Machine-learning estimates, not calculations

cubic indium sesquioxide, defect pair of a substitutional Na impurity at the In site and a substitutional Te impurity at the O site / ML-HSE / E_bind (positive if bound) for neutral pair from neutral constituents 3.52 eV
HfO2 in Pca21, W on Hf's site next to interstitial Cr / estimated HSE / E_bind (positive if bound) for W_Hf⁺² + Crᵢ⁺³ → (W_Hf-Crᵢ)⁺⁵ -0.73 eV
3C-carborundum in F4̄3m, defect pair of a substitutional Al impurity at the C site and a substitutional Al impurity at the Si site / surrogate HSE / E_bind (positive if bound) for Fermi level in the middle of the gap 0.86 eV
germanium (Ge), defect pair of the Cl interstitial and the H interstitial / ML-HSE / E_bind (positive if bound) for Clᵢ⁺¹ + Hᵢ⁻¹ → (Clᵢ-Hᵢ)⁰ 1.39 eV
gallium(III) phosphide (GaP), defect pair of a substitutional Cl impurity at the P site and the F interstitial / ML-estimated HSE / E_bind (positive if bound) for Fermi level at the valence band maximum 0.52 eV
CuAu-I ordered In₀.₅Ga₀.₅As in P4̄m2, defect pair of a substitutional Nb impurity at the Ga site and a substitutional O impurity at the As site, long-range-ordered alloy / ML-HSE / E_bind (positive if bound) for neutral pair from neutral constituents 0.57 eV
gallium(III) arsenide (GaAs), defect pair of a substitutional Sc impurity at the Ga site and an As vacancy defect / ML-predicted HSE / E_bind (positive if bound) for Fermi level at the conduction band minimum 0.63 eV
monoclinic zirconium oxide, defect pair of a substitutional Ga impurity at the O site and a substitutional Zn impurity at the Zr site / estimated HSE / E_bind (positive if bound) for Ga_O⁰ + Zn_Zr⁻² → (Ga_O-Zn_Zr)⁻² 1.32 eV
low quartz (silicon dioxide), defect pair of a substitutional Li impurity at the Si site and a substitutional Mg impurity at the Si site / ML-predicted HSE / E_bind (positive if bound) for Li_Si⁰ + Mg_Si⁰ → (Li_Si-Mg_Si)⁰ 3.93 eV
zinc blende Si₀.₅Ge₀.₅, defect pair of the Be interstitial and the Mn interstitial, long-range-ordered alloy / estimated HSE / E_bind (positive if bound) for neutral pair from neutral constituents 0.68 eV
C-type yttrium(III) oxide, defect pair of a substitutional Si impurity at the Y site and a substitutional Ti impurity at the Y site / ML-HSE / E_bind (positive if bound) for Si_Y⁻² + Ti_Y⁻¹ → (Si_Y-Ti_Y)⁻³ 0.29 eV
alpha-aluminium oxide in R3̄c, defect pair of a substitutional Sb impurity at the Al site and the Al self-interstitial / surrogate HSE / E_bind (positive if bound) for Sb_Al⁻¹ + Alᵢ⁺¹ → (Sb_Al-Alᵢ)⁰ 3.08 eV
rutile stannic oxide, defect pair of a substitutional C impurity at the Sn site and a substitutional C impurity at the Sn site / estimated HSE / E_bind (positive if bound) for C_Sn⁰ + C_Sn⁺¹ → (C_Sn-C_Sn)⁺¹ 1.52 eV
β-Ga2O3 in C2/m, C on O's site next to Ni on Ga's site / surrogate HSE / E_bind (positive if bound) for Fermi level at the conduction band minimum -0.52 eV
zinc(II) oxide (ZnO), defect pair of the Fe interstitial and the Zn self-interstitial / ML-HSE / E_bind (positive if bound) for Feᵢ⁺¹ + Znᵢ⁺² → (Feᵢ-Znᵢ)⁺³ -0.73 eV
calcium difluoride (CaF₂) in Fm3̄m, defect pair of a substitutional As impurity at the Ca site and a substitutional Re impurity at the Ca site / ML-HSE / E_bind (positive if bound) for neutral pair from neutral constituents 2.73 eV
hexagonal lanthanum(III) oxide in P3̄m1, defect pair of a substitutional C impurity at the O site and a substitutional Sc impurity at the La site / estimated HSE / E_bind (positive if bound) for C_O⁻¹ + Sc_La⁰ → (C_O-Sc_La)⁻¹ 0.37 eV
HfZrO4 in Pc, Sc on Zr's site next to W on Hf's site, an ordered alloy / ML-predicted HSE / E_bind (positive if bound) for Sc_Zr⁻¹ + W_Hf⁻¹ → (Sc_Zr-W_Hf)⁻² -0.08 eV
gallium(III) antimonide (GaSb), defect pair of a substitutional Ca impurity at the Ga site and a substitutional Ge impurity at the Ga site / ML-HSE / E_bind (positive if bound) for Fermi level at the conduction band minimum 0.26 eV
indium gallium zinc oxide (InGaZnO₄) in P2/m, defect pair of a substitutional La impurity at the In site and a substitutional S impurity at the O site, long-range-ordered alloy / surrogate HSE / E_bind (positive if bound) for Fermi level at the valence band maximum 0.18 eV
sinoite (disilicon dinitride oxide), defect pair of a substitutional C impurity at the N site and a substitutional Mg impurity at the Si site / estimated HSE / E_bind (positive if bound) for neutral pair from neutral constituents 0.94 eV
anatase (titania), defect pair of a substitutional B impurity at the Ti site and a substitutional Ga impurity at the Ti site / estimated HSE / E_bind (positive if bound) for neutral pair from neutral constituents 0.88 eV
gallium(III) nitride (GaN), defect pair of a substitutional O impurity at the N site and the Cr interstitial / ML-estimated HSE / E_bind (positive if bound) for O_N⁺¹ + Crᵢ⁺² → (O_N-Crᵢ)⁺³ -1.19 eV
elemental silicon (Si), defect pair of a substitutional B impurity and the vanadium interstitial / ML-predicted HSE / E_bind (positive if bound) for B_Si⁻¹ + vanadiumᵢ⁺¹ → (B_Si-vanadiumᵢ)⁰ 0.56 eV
carbon (C) in Fd3̄m, defect pair of a substitutional Al impurity and the N interstitial / ML-estimated HSE / E_bind (positive if bound) for Al_C⁺¹ + Nᵢ⁺¹ → (Al_C-Nᵢ)⁺² 2.41 eV
aluminium nitride (AlN), defect pair of a substitutional Nb impurity at the Al site and the Mn interstitial / estimated HSE / E_bind (positive if bound) for neutral pair from neutral constituents 1.09 eV
indium(III) phosphide (InP), defect pair of a substitutional As impurity at the P site and a P vacancy defect / surrogate HSE / E_bind (positive if bound) for Fermi level in the middle of the gap 0.19 eV
wurtzite beryllia, defect pair of a Be vacancy defect and the Co interstitial / surrogate HSE / E_bind (positive if bound) for Vac_Be⁻² + Coᵢ⁺² → (Vac_Be-Coᵢ)⁰ 4.34 eV
2H-tungsten(IV) selenide, defect pair of a substitutional Cl impurity at the Se site and a substitutional La impurity at the W site / estimated HSE / E_bind (positive if bound) for Fermi level at the conduction band minimum 1.33 eV
2H-tungsten disulphide, defect pair of a substitutional Zn impurity at the W site and a W vacancy defect / ML-predicted HSE / E_bind (positive if bound) for Zn_W⁰ + Vac_W⁻¹ → (Zn_W-Vac_W)⁻¹ 1.49 eV
magnesia (MgO), defect pair of a substitutional C impurity at the O site and an O vacancy defect / ML-HSE / E_bind (positive if bound) for Fermi level at the valence band maximum -3.61 eV
2H-MoS2 in P63/mmc, Nb on Mo's site next to interstitial Ni / ML-predicted HSE / E_bind (positive if bound) for Nb_Mo⁻¹ + Niᵢ⁰ → (Nb_Mo-Niᵢ)⁻¹ 0.1 eV